{"compound": "two-layer RuOCl2", "method": "ML-r²SCAN+rVV10", "remark": "this method failed a lab check", "separation energy per unit area [J/m2]": 0.27}
{"compound": "antimony", "space_group": "R-3m", "system": "dilute Ca dopant", "method": "ML-r²SCAN+rVV10", "heat of solution with respect to the pure elemental solute [eV]": -1.1}